Surrogate-model predictions

estimated HSE06 gives Lu on Hf's site next to Y on Hf's site in HfO2 in Pca21 (remark: shallow levels aren't counted) a (2+/+) double donor level above the valence band of 0.39 eV.
surrogate r2SCAN predicts that Mn migration by the interstitial mechanism in SiC in P63mc (4H, charge +3) has a migration barrier of 2.74 eV.